Surrogate-model predictions

formula & space group & system & functional & remark & result \\
\hline
diamond cubic Si & Fd-3m & C atom at an interstitial site next to a Fe_i interstitial & ML-estimated HSE06 & - & binding energy (positive if they attract) (C_i(0) + Fe_i(+1) → C_i–Fe_i(+1)) 1.09 eV \\
α-quartz SiO2 & - & substitutional Na on the Si sublattice beside Ge substituting for Si & estimated HSE06 & - & neutral complex dissociation energy 0.54 eV \\
monoclinic HfO2 & - & lanthanum substituting for hafnium next to a F_i interstitial & surrogate HSE06 & - & binding energy evaluated at the conduction band's bottom 0.43 eV \\
In0.5Ga0.5As, with In and Ga in alternate (001) planes (the real alloy is mostly random) & - & N_As-Si_In complex & ML-HSE06 & - & binding energy (positive if they attract) (N_As(0) + Si_In(+1) + 2 e⁻ → N_As–Si_In(-1)) -0.1 eV \\
rutile GeO2 & P42/mnm & Ba on the Ge site paired with a Cr atom at an interstitial site & estimated HSE06 & - & binding energy (positive if they attract) (Fermi level at the valence band's top) 0.07 eV \\
sapphire (Al2O3) & - & single Sc atom replacing Al paired with Sn substituting for Al at nearest-neighbour distance & ML-estimated HSE06 & - & binding energy of the pair in charge state +1 0.1 eV \\
baddeleyite (ZrO2) & - & interstitial Co atom as a nearest neighbour of Ca substituting for Zr & estimated HSE06 & shallow levels aren't counted & -1/-2 level, VBM-referenced 4.35 eV \\
rhombohedral perovskite LaAlO3 & - & Sc-on-La substitution immediately neighbouring Cd at a site normally held by La & surrogate HSE06 & - & complex binding energy, Cd_La(+1) + Sc_La(+1) → Cd_La–Sc_La(+2) 0.23 eV \\
4H-SiC & - & complex of a Sb atom occupying a Si site and a vacant C site & surrogate HSE06 & - & binding energy with pair and constituents neutral 2.97 eV \\
wurtzite ZnO & P63mc & nearest-neighbour configuration of substitutional Ba on the Zn site and the S-on-O substitution & ML-HSE06 & - & binding energy (positive if they attract) (Ba_Zn(0) + S_O(+2) → Ba_Zn–S_O(+2)) 0.57 eV \\
zircon-type ZrSiO4 & - & O at a site normally held by Si directly beside a single Be atom replacing Si & ML-HSE06 & shallow levels aren't counted & transition level above valence band (+2/+1) 0.7 eV \\
wurtzite AlN & - & N interstitial in the first coordination shell of Ca substituting for Al & surrogate HSE06 & shallow levels aren't counted & ε(-1/-2) referenced to the valence band edge 3.42 eV \\
diamond-cubic Ge & Fd-3m & In on Ge's site next to vanadium (V, which isn't a vacancy) on Ge's site & ML-predicted DFT-HSE06 & - & association energy for neutral pair from neutral constituents (positive means attraction) 1.4 eV \\
diamond (C) & - & nearest-neighbor pair of N in place of one C atom and La on the C site & ML-predicted HSE06 & shallow levels aren't counted & 0/-1 transition level relative to the CBM (downward) 0.65 eV \\
InGaZnO4 & P2/m & first-neighbour pair formed by an interstitial Cr atom and substitutional Ga on the Zn site, an ordered alloy & estimated HSE06 & - & complex binding energy with E_F at the conduction band's bottom 0.22 eV \\
cubic Y2O3 & Ia-3 & interstitial Be next to interstitial H & ML-HSE06 & shallow levels aren't counted & energy of the +1/-1 transition below the conduction band bottom 0.79 eV \\